Machine-learning estimates for possibly hypothetical materials

We ran ML-r2SCAN on the (1 0 1) surface plane of ErNiSi (Pnma, no. 62) and found that its adsorption energy of NH3 by r2SCAN is -1.01 eV. When the (01-18) surface plane of Co4Pd (R-3m, no. 166) is calculated with ML-RPBE, the adsorption energy of S by RPBE is -1.77 eV. We ran ML-RPBE on the (001) surface of GdMg3Se8 (Pnma) and found that its adsorption energy of N by RPBE is 1.60 eV. We ran ML-r2SCAN on the (101) surface of LaMg2FeBi2O10 (Pnma) and found that its adsorption energy of H by r2SCAN is -2.30 eV.